Estimates for ideal, clean interfaces

NiAs(10-11) on a BeS(111)A substrate by estimated r²SCAN+rVV10 (remark: this method failed a lab check: work of separation) => separation work 1.19 J/m2
P-62m CaAgAs(0001) on P-3m1 Ge2Sb2Te5(0001) by estimated r²SCAN+rVV10 => separation work 0.59 J/m2